Estimates for ideal, clean interfaces

Task: estimate the ML-predicted r2SCAN+rVV10 result for P6_3/mmc Cd(0001) grown on Im-3m K(100).
Answer: work of separation W_sep 0.61 J m-2

Q: What does ML-predicted r2SCAN+rVV10 give for Pna21 ZnCl2(010) on F-43m NbFeSb(110)?
A: The work of separation W_sep is 1.23 J m-2.